Fm-3m KCl(110) on P-6m2 InSe(0001) / ML-r²SCAN+rVV10 with HSE06 band edges / conduction band offset (KCl relative to InSe): 3.86 eV